Estimates from a network trained on simulations for materials that may not exist (not first-principles results)

crystal	functional	remark	static k value
amorphous Ga41Se40Si19	ML-r²SCAN	a learned potential made the glass	13.6
amorphous Zr0.63Y0.37O1.815	ML-r²SCAN	a learned potential made the glass	22.1
amorphous B75Si25 oxide	ML-r²SCAN	a learned potential made the glass	3.64
amorphous Hf0.51Zr0.38Ta0.11O2.055	ML-r²SCAN	a learned potential made the glass	21.1
amorphous Fe73Ti21Nb6 oxide	ML-r²SCAN	a learned potential made the glass	19.7
amorphous Zn0.56W0.21Ge0.21In0.02O1.64	ML-r²SCAN	a learned potential made the glass	11.5
amorphous Sn0.44In0.41Zr0.15O1.795	ML-r²SCAN	a learned potential made the glass	16.4
amorphous Ru42Al39Ti19 oxide	ML-r²SCAN	a learned potential made the glass	15.3
amorphous Ge37Se34Te29	ML-r²SCAN	a learned potential made the glass	16.5
amorphous Al78N22 (2.382 g/cc)	ML-r²SCAN	a learned potential made the glass	14.4
amorphous Si0.53Hf0.38La0.09O1.955	ML-r²SCAN	a learned potential made the glass	9.5
amorphous As15Ga16Se69	ML-r²SCAN	a learned potential made the glass	11.6
amorphous Si0.81La0.19OxNy (N/(N+O) = 0.43)	ML-r²SCAN	a learned potential made the glass	10.0
amorphous C33H16O7Si44 (1.880 g/cc)	ML-r²SCAN	a learned potential made the glass	7.18
amorphous Ga39In37Zr20Sn4 oxide	ML-r²SCAN	a learned potential made the glass	15.7
amorphous Ta58Si22Sn15Zn5 oxide	ML-r²SCAN	a learned potential made the glass	13.0
amorphous Hf0.39Zr0.31Ta0.3O2.15	ML-r²SCAN	a learned potential made the glass	20.4
amorphous Cu69Nb31 oxide	ML-r²SCAN	a learned potential made the glass	18.5
amorphous Ta0.45Al0.4Hf0.15O2.025	ML-r²SCAN	a learned potential made the glass	13.9
amorphous Si0.8Ta0.2O2.1	ML-r²SCAN	a learned potential made the glass	5.39
amorphous Ta52Ti28Pb20 oxide	ML-r²SCAN	a learned potential made the glass	22.8
amorphous Zr0.78Sr0.22OxNy (N/(N+O) = 0.24)	ML-r²SCAN	a learned potential made the glass	22.3
amorphous B0.67Hf0.33O1.665	ML-r²SCAN	a learned potential made the glass	7.9
amorphous S8Sb34Te36W22	ML-r²SCAN	a learned potential made the glass	27.5